Estimates, from a fitted model

# ML-estimated band gap E_g [eV]; ML-estimated Debye temperature [K]; ML-estimated coefficient of thermal conductivity [W m⁻¹ K⁻¹]
NdHBr2 = 4.42, 193, 2.40
SnS1.8Se0.2 = 1.94, 230, 2.77
Ba2Mn2B4S10 = 2.75, 263, 1.57
Ba2HgTeS4 = 2.11, 185, 0.58
strontium thiogallate = 3.98, 290, 2.10
K2Mg2Te3 = 2.89, 178, 1.25
Dy2N0.3O2.7 = 4.01, 392, 3.30
Cs2AgBiBr2.13I3.87 = 2.04, 123, 0.292
Er2CdS1.8O2.2 (#227) = 3.20, 289, 3.60
TlSmSnS4 = 1.90, 201, 0.78
K2SrNb2O7 = 3.40, 446, 1.91
CaSm2Cu2O6 = 1.62, 410, 3.26
EuAlGaTe4 = 1.41, 176, 0.96
In4SnSe7 = 1.76, 179, 0.78
indium antimonate = 3.54, 498, 29.7
Be0.53Mg0.47S = 4.74, 496, 12.2
In0.91B0.09N = 1.16, 407, 18.9
BiI0.3Br0.7O = 1.98, 159, 0.87
ZnAlAs0.98P0.02S = 2.50, 351, 7.1
Ca5TiZnCuN6 = 1.91, 474, 2.28
ScAgP1.8Ta0.2Se6 = 1.45, 185, 2.19
K3GaP2 = 1.48, 233, 1.65
Ca2Bi2S5 = 1.34, 236, 1.13
MnAsS3 = 2.10, 251, 2.80
Cr0.05W0.95Se2 = 1.49, 228, 22.0
Pc CeWIO4 = 2.36, 249, 1.85
K2Bi2TeI6Br6 = 1.81, 106, 0.323
Ba0.92Sr0.08ErI5O15 = 4.16, 227, 1.06
Rb6MnO4 = 1.75, 187, 1.13
KHoTe2 = 2.36, 187, 1.94
BiHC3ClO2 = 2.64, 202, 1.76
Fe2Br3 = 3.56, 159, 1.62